Approximate values from a learned model for real and hypothetical materials.

Task: estimate the ML-r²SCAN+rVV10 result for amorphous Se71B16Zr13 oxynitride with 50% N (remark: a learned potential made the glass).
Answer: E-modulus 50.7 GPa

Q: What does ML-r²SCAN+rVV10 give for amorphous Mn79Mg14La7 oxide (remark: a learned potential made the glass)?
A: The E-modulus is 56 GPa.

Task: estimate the ML-r²SCAN+rVV10 result for a-Si38Al62 (remark: a learned potential made the glass).
Answer: E-modulus 91 GPa

Task: estimate the ML-r²SCAN+rVV10 result for non-crystalline As11Se47S32Te10 (remark: a learned potential made the glass).
Answer: E-modulus 12.4 GPa